# Estimates from a network trained on simulations (not calculations)

We ran ML-r2SCAN on ScZrIr₂Ga₄ in Amm2 and found that its plasma frequency is 4.25 eV. When YMgRh₂Ge₂ in P3̄m1 is calculated with ML-r2SCAN, the plasma frequency is 4.95 eV. When ScCoGa₅ in P4/mmm is calculated with ML-r2SCAN, the plasma energy in r2SCAN is 4.88 eV. When Pr₂RhSi₃ in P6/mmm is calculated with ML-r2SCAN, the plasma frequency is 2.90 eV. When Zr₆Rh₅Pd in I4mm is calculated with ML-r2SCAN, the plasma frequency is 4.21 eV. We ran ML-r2SCAN on TiPdIn in P63/mmc and found that its plasma frequency is 3.09 eV. We ran ML-r2SCAN on HfTi₁₈Sn₃Bi₄ in I4mm and found that its plasma frequency is 1.73 eV. We ran ML-r2SCAN on ScZr₄Te₈ in C2/m and found that its plasma frequency is 2.59 eV. When Y₂PdAl₆Zn₄ in R3̄m is calculated with ML-r2SCAN, the plasma frequency is 4.03 eV. We ran ML-r2SCAN on Y₂Ni in C2/m and found that its plasma frequency is 2.46 eV. We ran ML-r2SCAN+rVV10, from the Fermi surface on Ba₂CaAg₃Sb₆Pd₃ in R3m and found that its mean plasma frequency is 3.43 eV. When YbGa3AmO7 in Cmm2 is calculated with ML-r2SCAN, the plasma frequency is 0.40 eV. We ran ML-r2SCAN on Zr₂₁Sc₃Al₆PN₇ in I4/mmm and found that its plasma frequency is 2.24 eV. We ran ML-r2SCAN on Y₂Ga₃Ge₄ in I2₁3 and found that its plasma frequency is 3.42 eV. We ran ML-r2SCAN on Pt2CuIn4 in R-3m and found that its plasma frequency is 6.54 eV. When MnMo₂Cr in P4/mmm is calculated with ML-r2SCAN, the plasma frequency is 4.85 eV. We ran ML-r2SCAN on Ca4Rh3In in Pmm2 and found that its plasma frequency is 2.82 eV. We ran ML-r2SCAN on ZrFeGe2 in Pbam and found that its plasma frequency is 1.83 eV. When Sr2CaPb3O9 in Pm-3m is calculated with ML-r2SCAN, the plasma frequency is 1.41 eV. When Al₄Ag₃Rh₃O₁₆ in P4̄3n is calculated with ML-r2SCAN, the plasma frequency is 0.98 eV. When Sc2OS in P63/mmc is calculated with ML-r2SCAN+rVV10, the plasma frequency is 2.48 eV. When BaAuGe₂ in P4mm is calculated with ML-r2SCAN, the plasma frequency is 4.13 eV. We ran ML-r2SCAN on CuNi3Sn2Se8 in Imm2 and found that its plasma frequency is 1.84 eV. When RaBaPt in P3m1 is calculated with ML-r2SCAN+rVV10, the plasma frequency is 2.35 eV.